Every entry in this file is a machine-learned estimate of what the listed functional would return, not a calculated or measured result. Some random noise has been added.

Property: binding energy (neutral pair relative to its separate neutral parts, positive if bound); system: the Hf_Ge substitutional defect next to a single N atom replacing Ge in germanium; estimated HSE06 value: 2.6 eV.
With estimated HSE06, the pair binding energy (energy of the isolated neutral defects minus that of the neutral pair) for Mo substituting for Ge paired with one Mo atom in place of a host Ge atom at nearest-neighbour distance in Ge (Fd-3m) is 1.7 eV.
The table lists the estimated HSE06 defect-defect binding energy for the S interstitial paired with La substituting for Ge at nearest-neighbour distance in quartz-type GeO2 (remark: all defects neutral) as 2.7 eV.
Estimated HSE06 puts the pairing energy (isolated neutral defects minus neutral pair, positive if bound) for Pd substituting for Si and an extra Ta atom between lattice sites in adjacent positions in the β-Si3N4 lattice at 9.12 eV.
The estimated r2SCAN number for the interface segregation energy of As at a site normally held by Ge placed at the CoSi2-on-Ge(001) interface (remark: an idealized interface) is about -1.1 eV.
Going by estimated r2SCAN+rVV10, the work of separation for the Au(001)/rutile-type SnO2(100) stack with 3.3e14 Cl atoms per square centimetre between the layers (remark: this method failed a lab check: a work of adhesion's change between two substrates) should be 0.6 J/m².
For the Nb(110)/β-YF3-type YF3(010) stack with H impurities at 8.4e14 cm⁻² between the layers (remark: this method failed a lab check: a work of adhesion's change between two substrates), we find the estimated r2SCAN+rVV10 work of separation to be 0.7 J/m².
The estimated r2SCAN best-site segregation energy (interface minus semiconductor interior) for ScSi on SiGe(001) with a substitutional C atom at the interface (remark: an idealized interface) is about -1.4 eV.
This section concerns the nearest-neighbour pair of one Ag atom in an interstitial position and a single In atom replacing Ge in SiGe (remark: all defects neutral), whose defect-defect binding energy in estimated HSE06 is about 1.39 eV.
